Calculated results with some random noise added

2H-MoS2, nearest-neighbor pair of a missing Mo atom and a vacant Mo site | approximate HSE06 (remark: v_Mo–v_Mo can rearrange into a lower defect) | energy gain upon v_Mo(-1) + v_Mo(-1) → v_Mo–v_Mo(-2) 2.61 eV
cubic Sc2O3, Zr_Sc-V_Sc complex | approximate HSE06 | binding energy evaluated at mid-gap 1.35 eV
zinc-blende SiGe, P_Ge-H_i pair, an ordered alloy | approximate HSE06 | complex binding energy with E_F at the valence band's top 0 eV
cubic Y2O3 (Ia-3), V_Y-H_i pair | approximate HSE06 | reaction energy gain for v_Y(-3) + H_i(-1) → v_Y–H_i(-4) -0.55 eV
wurtzite ZnO, Cu atom occupying a Zn site next to S in place of one O atom | approximate HSE06 (remark: Cu_Zn–S_O(+4) may not be converged; Cu_Zn–S_O can rearrange into a lower defect; the host may rearrange around S_O(+2)) | binding energy with the Fermi level at the valence band's top 1.21 eV
zinc-blende InP, O on P's site next to S on P's site | approximate HSE06 | binding energy of the complex formed via O_P(+1) + S_P(+1) → O_P–S_P(+2) -0.05 eV
α-Al2O3, lanthanum on the aluminum site next to lanthanum replacing an aluminum atom | approximate HSE06 | binding energy of the pair in charge state 0 0.38 eV
wurtzite AlN, Zn occupying one Al site and Zr on the Al sublattice on neighbouring sites | approximate HSE06 | binding energy of the +1 complex -0.09 eV
cubic diamond (C), Ge at a site normally held by C paired with Ge on the C sublattice at nearest-neighbour distance | approximate HSE06 | E_B (neutral) -2.8 eV
baddeleyite-type HfO2, C on O's site next to Si on Hf's site | approximate HSE06 | E_B (neutral) 2.17 eV
monoclinic ZrO2, nearest-neighbor pair of an O vacancy and a Nb atom occupying a Zr site | approximate HSE06 | complex binding energy, Nb_Zr(-1) + v_O(-1) + e⁻ → Nb_Zr–v_O(-3) -0.07 eV
alpha-quartz SiO2, substitutional Al on the Si sublattice paired with substitutional Sn on the Si sublattice | approximate HSE06 | stabilization energy of the pair in Al_Si(-1) + Sn_Si(0) → Al_Si–Sn_Si(-1) -0.1 eV
zinc-blende GaAs, As on Ga's site next to O on As's site | approximate HSE06 | binding energy for E_F pinned at the valence band's top 1.01 eV
diamond-cubic Ge (Fd-3m), As on Ge's site next to Si on Ge's site | approximate HSE06 | equilibrium binding energy at mid-gap 0.47 eV
bulk hexagonal BN, Be_B substitution paired with C at a N site | approximate HSE06 | complex binding energy for total charge 0 0.34 eV
diamond cubic Si (Fd-3m), Al replacing a Si atom next to substitutional S on the Si sublattice | approximate HSE06 | binding energy (positive if they attract) (Fermi level at mid-gap) 1.82 eV
Hf0.5Zr0.5O2 in hafnia's polar orthorhombic form, with Hf and Zr in alternate (001) planes, extra, interstitial H atom paired with a H atom at an interstitial site | approximate HSE06 | complex binding energy for total charge -2 0.13 eV
alpha-GaN, Li_i defect paired with substitutional Ca on the Ga site at nearest-neighbour distance | approximate HSE06 | binding energy in the neutral charge state 2.71 eV
sinoite (Si2N2O), one H atom in an interstitial position paired with a vacancy left by a missing Si atom at nearest-neighbour distance | approximate HSE06 (remark: the host may rearrange around v_Si–H_i(-1); the host may rearrange around v_Si(-2); v_Si can rearrange into a lower defect) | energy lowering upon pairing, v_Si(-2) + H_i(+1) → v_Si–H_i(-1) 3.47 eV
zinc-blende ZnS, Ag_Zn-Na_Zn complex | approximate HSE06 | binding energy (positive if they attract) (Ag_Zn(0) + Na_Zn(-1) → Ag_Zn–Na_Zn(-1)) 0.07 eV
rutile TiO2 (P42/mnm), substitutional Ga on the Ti site in the first coordination shell of an empty O lattice site | approximate HSE06 (remark: sensitive to the host's soft mode) | neutral complex dissociation energy 3.35 eV
4H-SiC, P atom occupying a C site paired with interstitial H | approximate HSE06 | binding energy with the Fermi level at the conduction band's bottom 0.88 eV
bulk 2H-WSe2, Cl on Se's site next to P on Se's site | approximate HSE06 | binding energy with the Fermi level at mid-gap 0.51 eV
zinc-blende GaP (F-43m), nearest-neighbor pair of zinc on the gallium site and nitrogen in place of one phosphorus atom | approximate HSE06 | complex binding energy, N_P(0) + Zn_Ga(-1) → N_P–Zn_Ga(-1) 0.18 eV